Machine-learning estimates for known or invented materials.

| formula | symmetry | system | method | remark | result |
|---|---|---|---|---|---|
| Cu2InGaSe4 | I-42m | Cu migration by the vacancy mechanism, charge: 1, path: the easiest | ML-r2SCAN+rVV10 on a learned potential's paths | - | migration barrier 1.0 eV |
| P-6m2 MoP(10-10) on P63/mmc CuScO2(10-10) | - | - | ML-r2SCAN+rVV10 | this method failed a lab check | work of separation W_sep 0.9 J/m^2 |
| P2S3 | P-1 | - | ML-GW (G0W0@r2SCAN) | - | estimated band-gap energy 3.7 eV |
| junction between In0.25Al0.75P0.9375Sb0.0625 and Ge, strained to GaAs (110) | - | - | ML-HSE06 + spin-orbit coupling | this method failed a lab check | CBO (Ge − In0.25Al0.75P0.9375Sb0.0625) 0.0 eV |
| NaSr2Nd2FeCl2O7 | P21/c, No. 14 | - | ML-r2SCAN and HSE06 | - | low-frequency dielectric constant 15 |
| Sb | R-3m | dilute La solute | ML-r2SCAN+rVV10 | - | enthalpy of dissolution of the solute from its elemental form -1.3 eV |
| Y2Au4Zn5 | Fmmm, No. 69 | - | ML-r²SCAN | - | bare plasma frequency ω_pl 4.0 eV |
| Mn | I-43m, No. 217 | dilute Sn solute | ML-r²SCAN | - | enthalpy of dissolution of the solute from its elemental form -0.3 eV |